# Surrogate-model predictions for real and hypothetical materials (not first-principles results)

At the ML-r2SCAN meta-GGA level, Bi1 Co5 Y12 (space group R-3m, #166) shows a unscreened plasma energy of free electrons of 1.56 eV. According to ML-HSE06 hybrid DFT, Cu1 Hf2 O5 (space group Pmc2_1, #26) has a lead of parallel spins over the best other order of -9 meV per magnetic atom. According to ML-r2SCAN meta-GGA, Ag2 Ca1 Mg10 (space group Fmmm, #69) has an interband ε2 (5 eV) of 1.39. At the ML-r2SCAN meta-GGA level, Cu15Sn10Ir4C (space group Imm2) shows a reflectance (dip in reflectance) of 50.7 %. At the ML-r²SCAN with HSE06's shift level, non-crystalline W14.3Te14.3O71.4 (remark: a learned potential made the glass; this method failed a lab check) shows a refractive index at 633 nm of 2.102. At the ML-r2SCAN meta-GGA level, Ni12Si7GeP4 (space group P1) shows a Young's modulus of 216 GPa. According to ML-r2SCAN meta-GGA, Cu3 Li1 Pt5 (space group P-3m1, #164) has an interband ε2 (0.5 eV) of 83. According to ML-r²SCAN with HSE06 band edges, a sulfur self-interstitial in PbS (lead sulphide) (space group P4_2/m, #84) (Δμ at the growth limit of lowest defect ΔH_f) (remark: further charges may be stable) has a formation energy with Fermi level at valence band top (charge +2) of 0.18 eV. At the ML-r2SCAN meta-GGA level, Ga5 Rh6 Ta1 (space group Cmmm, #65) shows a least unscreened plasma energy over polarisations of 2.58 eV. According to ML-r²SCAN+rVV10 with HSE06 band edges, C2/m CuNbO3(021) on Cmc21 Bi2SiO5(100) has a conduction offset (film less substrate) of 0.06 eV. According to ML-r²SCAN shifted to the HSE06 gap, Na2 O4 Pt1 Zn1 (space group Pmn2_1, #31) has a Abbe number of 12.8. According to ML-r2SCAN meta-GGA, Ni2 Ta1 (space group I-42d, #122) has a size of the spin polarisation at Fermi level of 6.6 %.